Properties predicted by machine learning for possibly hypothetical materials

AlCs2P7 in P-1, (100) face; ML-r2SCAN+rVV10; surface energy γ 0.23 J/m^2
InP0.375As0.625/GaSb interface, pseudomorphic on InSb(110); ML-HSE06+SOC (remark: this method failed a lab check); band offset CBM(GaSb) − CBM(InAs0.625P0.375) 0.61 eV
Mn2GaCr3S8 in R-3m, at 300 K; ML-r2SCAN; k_L (no isotope scattering) 11.9 W/(m K)
Y3ONS2 in C2, (130) face, from the bulk band edges; ML-r2SCAN; ionization energy 4.91 eV
Fm-3m K2Se(111) on P-4m2 Ga2AsP(100) [zincblende (110)]; ML-r2SCAN+rVV10 with HSE06 band edges; band offset VBM(K2Se) − VBM(Ga2AsP) 0.45 eV
Ir2In2Mg2O9 in P-1; ML-r2SCAN; G 68 GPa
Ni(001) on top of LaAlO3(10−10); ML-r2SCAN+rVV10 with HSE06 band edges; n-type Schottky barrier 1.97 eV
Mg0.375Zn0.625S/Ga0.8125Al0.1875As interface, pseudomorphic on Al0.375Ga0.625As(001); ML-HSE06+SOC (remark: this method failed a lab check); band offset CBM(Al0.1875Ga0.8125As) − CBM(Zn0.625Mg0.375S) -0.11 eV
Ta2CrTe6 in C2/m; ML-r2SCAN+rVV10; plasma energy 2.16 eV
glassy 60SrO–34.7SiO2–5.3Al2O3 (mol%); ML-r2SCAN with HSE06's shift (remark: a learned potential made the glass; this method failed a lab check); predicted Tauc optical gap 5.44 eV
ZnSnN2 in Pna21; ML-HSE06; predicted band-gap energy 1.36 eV
Nb3SCl7 in P3m1; ML-r2SCAN+rVV10; m_h* 8.6 m0
Hg3Zn3K3BAs8 in P2, Zn vacancy defect (v_Zn); ML-r2SCAN+rVV10 with HSE06 band edges (remark: further charges may be stable); (0/+1) level relative to the valence band maximum 0.08 eV
Ga6Cu4La in P-6m2; ML-r2SCAN; K_0 100 GPa
In0.25Ga0.75P/Si0.375Ge0.625 on GaAs(110); ML-HSE06+SOC (remark: this method failed a lab check); band offset CBM(Si0.375Ge0.625) − CBM(In0.25Ga0.75P) -0.30 eV
Eu on c-BN(110); ML-r2SCAN; specific interface energy γ_i 2.24 J/m^2
glassy As16Ge10Sb5Si69; ML-r2SCAN with HSE06's shift (remark: a learned potential made the glass; this method failed a lab check); predicted Tauc optical gap 1.13 eV
V3ScO6 in P1; ML-r2SCAN+U; predicted band-gap energy 0.99 eV
Ti4La3MgO12 in Pm; ML-PBEsol+U (remark: without LO-TO splitting); highest-frequency Γ mode without LO–TO splitting 697 cm^-1
ZnS in F-43m, Fe atom occupying a Zn lattice site (Fe_Zn); ML-r2SCAN+rVV10 with HSE06 band edges (remark: further charges may be stable); (0/+1) level relative to the valence band maximum 0.96 eV
amorphous In81Ta11Al8 oxide; ML-r2SCAN+rVV10 (remark: a learned potential made the glass); Young's modulus E 108 GPa
double-layer TaTcTe4; ML-r2SCAN+rVV10 (remark: this method failed a lab check); reversible work of separation per unit interface area 0.346 J/m^2
zinc-blende BeTe(110) with an orthorhombic PdSe2(001) overlayer; ML-r2SCAN+rVV10 (remark: this method failed a lab check); work of separation (WoS) 0.22 J/m^2
GdY3O4Cl4 in Pmm2; ML-r2SCAN; predicted band-gap energy 4.71 eV
amorphous Ge31B30Co27P12 oxide; ML-r2SCAN with HSE06's shift (remark: a learned potential made the glass; this method failed a lab check); predicted Tauc optical gap 5.00 eV
AlCdCsAs2 in Cmme; ML-r2SCAN+rVV10; effective mass of electrons 0.33 m0
Tl7Pt2 in P-3m1, (0001) face; ML-r2SCAN; vacuum work function 3.54 eV
NiTl/a-HfSiO4 gate stack; ML-r2SCAN (remark: a learned potential made the glass); work of separation W_sep without relaxation 0.23 J/m^2
Y4ZnInAl2 in R-3m, (11-20) surface; ML-r2SCAN; vacuum work function 3.69 eV
Ge2WO7 in C2, (150) face; ML-r2SCAN+rVV10; surface energy γ 1.01 J/m^2
CaNaAs in P-62m, (20-21) face; an ML model of the study of adsorption in HSE06 (starting from r2SCAN's structures); HSE06 adsorption energy of O -0.31 eV
Zn3BO7P in I41/a; ML-r2SCAN; m_h* 4.6 m0